Estimated by a model fitted to DFT

C (Fd-3m), interstitial Cl atom immediately neighbouring one Cl atom in an interstitial position by ML-predicted HSE06 -> reaction energy gain for Cl_i(-1) + Cl_i(-1) → Cl_i–Cl_i(-2) 1.25 eV
baddeleyite-type HfO2, La on the Hf sublattice adjacent to Fe at an interstitial site by estimated HSE06 -> binding energy for La_Hf(-1) + Fe_i(+2) → La_Hf–Fe_i(+1) 0.81 eV
bulk hexagonal BN, Na_B substitution paired with Sn substituting for B by ML-HSE06 -> pair binding energy (Na_B(0) + Sn_B(+1) → Na_B–Sn_B(+1)) 1.53 eV
3C-SiC, Ba_C substitution next to a tin atom occupying a carbon site by ML-estimated HSE06 -> binding energy (positive if they attract) (between neutral defects) 1 eV
wurtzite GaN, Mn-on-Ga substitution immediately neighbouring a single O interstitial by ML-HSE06 -> binding energy (positive if they attract) (Mn_Ga(+2) + O_i(0) → Mn_Ga–O_i(+2)) 0.67 eV
zinc-blende InP (F-43m), nearest-neighbor pair of an O atom occupying a P site and Be at an In site by surrogate HSE06 -> binding energy (positive if they attract) (Fermi level at the valence band's top) 0.7 eV
alpha-quartz SiO2 (P3221), 1NN complex of Zn at a site normally held by Si with Li at an interstitial site by ML-estimated HSE06 -> defect-pair binding energy for Zn_Si(-2) + Li_i(+1) → Zn_Si–Li_i(-1) 2.82 eV
HfZrO4 (Pc), substitutional Ba on the Hf site next to the In-on-Zr substitution, an ordered alloy by surrogate HSE06 -> pair binding energy for a Fermi level at mid-gap -0.13 eV